| compound | theory | remark | result |
|---|---|---|---|
| glassy Si0.83Zr0.1Ba0.07O0.32N1.07 | ML-r²SCAN | a learned potential made the glass | low-frequency dielectric constant 10 |
| LiNbO3(11−20) (lithium niobate type) covered by Ce(001) | ML-r2SCAN+rVV10 | this method failed a lab check | work of separation W_sep 2.2 J/m^2 |